# Values estimated by a neural network for materials that may not exist

According to ML-r²SCAN, a neutral N vacancy in CaSm3Y4N8 in I4/mmm (remark: 4f moments left out) has a vacancy-induced change in total magnetic moment of 0.37 μB.

According to ML-r2SCAN+rVV10, a neutral Se vacancy in MgInAsSe in R3m has a vacancy-induced change in total magnetic moment of 0.00 μB.

According to ML-r²SCAN, the point defect v_O⁰ in Bi₃Ag₃O₁₁ in Pn3̄ has a vacancy-induced change in total magnetic moment of 0.00 μB.

According to ML-r²SCAN, the point defect v_O⁰ in LiAlGeO₄ in P4₁22 has a vacancy-induced change in total magnetic moment of 0.00 μB.

According to ML-r2SCAN+rVV10, a neutral Ag vacancy in Ag2HgSnSe4 in I-42m has a vacancy-induced change in total magnetic moment of 0.00 μB.

At the ML-r²SCAN level, a neutral Zn vacancy in PdPtZn2 in Cmcm shows a vacancy-induced change in total magnetic moment of 0.00 μB.

According to ML-r²SCAN, the point defect v_O⁰ in AgZn₆Al₁₇O₃₂ in P4̄2m has a vacancy-induced change in total magnetic moment of 0.00 μB.

According to ML-r²SCAN, a neutral Cd vacancy in SrNiCd4 in Cmcm has a vacancy-induced change in total magnetic moment of 0.00 μB.

At the ML-r²SCAN level, the point defect v_S⁰ in KSr₃Ir₆S₁₉ in P2/m shows a vacancy-induced change in total magnetic moment of 0.00 μB.

At the ML-r2SCAN+rVV10 level, the point defect v_Te⁰ in LiLa₂AgTe₄P₈Se₆ in P3m1 shows a vacancy-induced change in total magnetic moment of 0.00 μB.

At the ML-r²SCAN level, the point defect v_Re⁰ in ReTc₂SnIr₇Ru₅ in Amm2 shows a vacancy-induced change in total magnetic moment of 0.00 μB.

At the ML-r2SCAN+rVV10 level, the point defect v_O⁰ in Mg₂HgO₃ in Cc shows a vacancy-induced change in total magnetic moment of 0.00 μB.